Machine-learning estimates, not calculations

{"formula": "monoclinic HfO2", "case": "first-neighbour pair formed by the Cu_i defect and the Cr_i defect", "xc": "ML-predicted HSE06", "remark": "shallow levels aren't counted", "(+4/+3) level measured from the valence band maximum [eV]": 1.93}
{"formula": "3C-SiC", "case": "complex of an Au_C substitution and C in place of one Si atom", "xc": "surrogate HSE06", "remark": "shallow levels aren't counted", "thermodynamic charge transition level (+2/+1) from the valence band [eV]": 0.17}